1. Cu2Mn2WTe6 [P-421m]: ML-r2SCAN+rVV10 mean electron mass 1.51 electron masses
2. (110) Tb12Sc12Ge3Br14Cl18 surface [P2_1]: ML-DFT-r2SCAN work function 3.24 eV
3. RbNa2ScI6 [R3]: ML-DFT-HSE06 estimated band gap 3.65 eV
4. SrMg2As2 (0001)/MgB4 (101): ML-r2SCAN+rVV10 with HSE06 band edges valence offset (film less substrate) -1.21 eV